formula; symmetry; method; reflectance (633 nm) [%]
Pb₃Yb₅; P6₃/mcm; ML-r2SCAN; 48.7
C₃Cl₅Nd₆; I4/m; ML-r2SCAN; 25.5
Ge₁₁InO; C2/m; ML-r2SCAN; 41.2
Ag₂Y₃Zn; P4/mmm; ML-r2SCAN; 50.4